1. TiNbMnFe (space group P2): ML-r2SCAN phonon-limited resistivity at 300 K 15.0 μΩ cm
2. Ti6IrPd (space group Pm-3): ML-r2SCAN phonon-limited resistivity at 300 K 82 μΩ cm